Neural-network predictions for materials that may not exist (not first-principles results)

According to ML-HSE06 with spin–orbit coupling, the interface of Ga0.625In0.375As with In0.1875Al0.75Ga0.0625As0.5Sb0.5 (substrate: GaP(001)) (remark: this method failed a lab check) has a conduction band offset Ec(second layer) − Ec(first layer) of -0.03 eV.

At the ML-r2SCAN level, trigonal Ag16AlCa9Mg7 (P-3m1) shows a plasma frequency of 4.37 eV.

At the ML-r2SCAN level, PbSeO4 (C2/c) shows an electronic dielectric constant of 4.06.

At the ML-r2SCAN level, orthorhombic BaCsF3 (Cmcm) shows a static dielectric constant of 8.6.

According to ML-DD-RSH-CAM, a praseodymium-on-cesium antisite defect in orthorhombic CsPrS4Sn (P212121) (remark: further charges may be stable; 4f levels left out) has an acceptor level (0/−1) above Ev of 3.59 eV.

According to ML-r2SCAN, SrPdZn2Si (Imm2) has a modulus of rigidity (G) of 29.8 GPa.

According to ML-r2SCAN, monoclinic N4NiWZr (P2/c) has an effective hole mass of 1.21 m₀.

At the ML-PBEsol+U, on the structure from r²SCAN level, tetragonal MgMnSe2 (I-42d) shows an electronic dielectric constant of 5.15.

According to ML-r2SCAN, trigonal Na4SSe4W (P3m1) has a formation energy from the elements of -0.96 eV per atom.

At the ML-r²SCAN+rVV10 with HSE06 band edges level, Ni(001) on Zr-ended CaZrO3(010) (orthorhombic perovskite structure) shows an n-type Schottky barrier height of 2.39 eV.

At the ML-r2SCAN level, the (10-10) surface plane of trigonal AlO4P (P3121) shows an ionization energy of 8.38 eV.

At the ML-r²SCAN+rVV10 level, a Mg(0001) coating on NaCl(110) (remark: this method failed a lab check) shows an interfacial work of separation of 0.30 J/m².

At the ML-r²SCAN+rVV10 level, Se-Te-Ge glass (31 at.% Te and 12 at.% Ge, balance Se) (remark: a learned potential made the glass) shows a ΔEf of -0.02 eV per atom.

At the ML-r²SCAN+rVV10 level, triclinic C12H10ClF3O3 (P-1) shows an average electron effective mass of 8.1 m₀.

According to ML-r²SCAN+rVV10 with HSE06 band edges, Pnnm RuP2(010) on Fd-3m Ge(110) has a valence band offset Ev(film) − Ev(substrate) of -1.22 eV.

According to ML-r2SCAN, amorphous SiO2/HfO2 with an oxide layer of 50% V and 50% Ti (remark: a learned potential made the glass; this method failed a lab check; the HfO2 is largely crystalline) has a Vth shift of -0.207 V.